Estimated by a model fitted to DFT

surrogate HSE06 predicts that As on Ga's site next to Sr on Ga's site in wurtzite GaN has a fixed-charge binding energy for As_Ga(+2) + Sr_Ga(0) → As_Ga–Sr_Ga(+2) of 0.63 eV.